Predictions of a model fitted to DFT for possibly hypothetical materials (not first-principles results).

amorphous Si–Ta–Al–O–N (24.6 at.% Si, 7.1 at.% Ta, 3.9 at.% Al, 46.9 at.% O and 17.4 at.% N)
functional: an ML model of a learned potential
density: 3.70 g/cm3

MnAmFr3F10 (space group No. 8)
functional: ML-r2SCAN
m_h: 28.5 m0

Na2Ba2O3 (space group P43212)
functional: ML-r²SCAN+U
formation energy from the elements: -2.14 eV/atom

TaSe3(1 0 -1) slab (space group No. 12)
functional: ML-r²SCAN+rVV10
surface energy σ: 0.22 J m⁻²

Cr2CaS4 (space group No. 10)
functional: ML-r²SCAN and HSE06
clamped-ion dielectric permittivity ε(∞): 6.66

Rb3Al15Si20Sn10(1 0 0) slab (space group No. 2), from the bulk band edges
functional: ML-r2SCAN
VBM depth below vacuum: 3.93 eV

PtLi2As (space group No. 216)
functional: ML-r2SCAN
plasma frequency ω_p: 5.93 eV

NbAg2NaSe4(1 4 0) slab (space group No. 40)
functional: ML-r²SCAN+rVV10
surface energy σ: 0.29 J m⁻²

AlBiP2(0 1 0) slab (space group No. 26)
functional: ML-r²SCAN+rVV10
VBM depth below vacuum: 4.54 eV

amorphous Ge9As91
functional: ML-r²SCAN+D3
remark: a learned potential made the glass
formation energy E_f: 0.00 eV/atom

double perovskite ScCa2SbO6, Al atom occupying a Sb lattice site
functional: ML-HSE06
remark: further charges may be stable
ε(0/-1) − E_v: 1.02 eV

Pd4NiTc2 (space group No. 139)
functional: ML-r2SCAN
incompressibility: 219 GPa

MgZn2Cd2Se5 (space group I-4m2), (100) surface
functional: ML-r²SCAN+rVV10
surface energy σ: 0.53 J m⁻²

amorphous Ta67W33 oxynitride with 47% N
functional: ML-r²SCAN with HSE06's shift
remark: a learned potential made the glass; this method failed a lab check
estimated Tauc band gap: 3.07 eV

Ca2Mg11CoB4Ir8 (space group No. 160)
functional: ML-r2SCAN
plasma frequency ω_p: 2.71 eV

V2NiO5 (space group No. 15), vanadium self-interstitial
functional: ML-r²SCAN with HSE06 band edges
remark: further charges may be stable
ε(0/-1) − E_v: 2.13 eV